# Output of a DFT surrogate

Formula; Symmetry; Functional; Valence-band spin splitting [meV]
In4Pm2SrBaI14; I-4; ML-r2SCAN + SOC; 1.18
C5H10P2O6; P21; ML-r2SCAN + SOC; 0.02
C16H14CuON2S3; P-1; ML-r2SCAN + SOC; 0.00
CsRbCdSnTe4; P-42c; ML-r2SCAN + SOC; 0.07